crystal  symmetry  system  method  remark  result
monoclinic Mg9MoZr8N18  C2/m, #12  -  ML-DFT-r2SCAN  -  shear modulus G 137 GPa
a-Zr0.53Al0.29La0.09Hf0.09O0.905N0.603  -  -  ML-r2SCAN+rVV10  a learned potential made the glass  formation energy -2.72 eV/atom
1L MoTe2 contacted by Ag(100)  -  -  ML-r2SCAN+rVV10  -  work of separation without relaxation 0.79 J m⁻²
Hg2Pd3AuSn4  P-4m2  -  ML-DFT-r2SCAN  -  plasma frequency 5.64 eV
orthorhombic Cs2KMgInSn3  P212121, #19  -  ML-DFT-r2SCAN  -  hole effective mass 1.56 m_0
amorphous 69.9SiO2–20.8SrO–9.3Al2O3 (mol%)  -  -  ML-r2SCAN+rVV10  a learned potential made the glass  formation energy -3.11 eV/atom
trigonal Y2TaS5  P-3, #147  -  ML-DFT-HSE06  -  predicted electronic band gap 0.56 eV
CuZn(110) in contact with BaF2(110)  -  -  ML-r2SCAN+rVV10 with HSE06 band edges  -  φ_Bn 3.69 eV
PtPb4 on AlN(10-10)  -  -  ML-r2SCAN with HSE06 band edges  this method failed a lab check  φ_Bn 2.96 eV
KH(100) covered by WC(10-10)  -  -  ML-r2SCAN+rVV10 with HSE06 band edges  this method failed a lab check  φ_Bn 3.75 eV
Ba2BeO3  P-1  -  ML-r2SCAN+U+rVV10  without LO-TO splitting  ω_max(Γ) 877 cm^-1
BaCoSi  P63/mmc  (10-10) surface  ML-DFT-r2SCAN  -  surface energy γ 0.78 J m⁻²
amorphous Sr91C9 at 2.161 g/cm³  -  -  ML-r2SCAN+rVV10  a learned potential made the glass  elastic modulus 21.3 GPa
tetragonal Zn2Pd7Pt5Au4  P42/mmc, #131  -  ML-DFT-r2SCAN  -  plasma frequency 4.74 eV
tetragonal BaMnSc2S5  P4/mmm, #123  carbon at an interstitial site  an ML model of the study of a defect (r2SCAN+rVV10, against HSE06's band edges)  further charges may be stable  ΔE_f of the defect at midgap under optimal growth conditions for its formation 3.26 eV
rhombohedral W6Pd7Sn7  R3, #146  -  ML-DFT-r2SCAN  -  shear modulus G 47.9 GPa